Approximate values: calculated results with some random noise added.

If you need the 3D migration energy barrier Em for He migration by the interstitial mechanism in BAs (F-43m, zinc-blende, charge 0), approximate HSE gives about 1.42 eV.
Within the approximate HSE06+SOC approximation, the Ev(In0.5625Al0.4375As0.75P0.25) - Ev(InAs0.1875P0.8125) for the interface of In0.5625Al0.4375As0.75P0.25 with InP0.8125As0.1875 (substrate: InP(001)) takes the value -0.04 eV.
For reference, the approximate r²SCAN segregation energy from bulk Ge for Al in place of Ge or Si at the interface of Ge on Si(110) (1.59×10¹⁴ per cm²) is about 0.1 eV.
For the Ev(In0.625Al0.375P) - Ev(Hg0.0625Zn0.9375Se0.875Te0.125) of the interface of Al0.375In0.625P with Hg0.0625Zn0.9375Se0.875Te0.125 (substrate: Ge(110)), approximate HSE06+SOC yields about 0.13 eV.
